crystal; symmetry; functional; C12 [GPa]
tetragonal AlSc₂O₂; I4/mmm; ML-DFT-r2SCAN; 94
rhombohedral SrNi₂Zn; R-3m; ML-DFT-r2SCAN; 62
tetragonal La₇Nb₅Cr₂TeSe₂; P4mm; ML-DFT-r2SCAN; 46
rhombohedral Hf₂V₅B₁₀W₃; R3m; ML-DFT-r2SCAN; 140
MgTi4Pd5; P4/mmm; ML-DFT-r2SCAN; 85
orthorhombic Ti₅Ta₂Rh; Fmm2; ML-DFT-r2SCAN; 119
rhombohedral CaSn₂As₂; R-3m; ML-DFT-r2SCAN; 27
tetragonal Li₂SnGeS₄; I-42m; ML-DFT-r2SCAN; 26
tetragonal WRh₆Sn; P4/mmm; ML-DFT-r2SCAN; 184
tetragonal Ta₄ScPt₅; P4/mmm; ML-DFT-r2SCAN; 92
triclinic SmNbO₃(TeO₃); P-1; ML-DFT-r2SCAN; 61
monoclinic NaSr₂CaSi₂Ge₂O₁₂; C2/c; ML-DFT-r2SCAN; 54